Learned estimates of DFT results for known or invented materials (not calculations).

At the ML-r2SCAN with HSE06 band edges level, ScAg₄ in contact with SiGe(100) (remark: this method failed a lab check) shows an Ec − EF at the interface of 0.35 eV.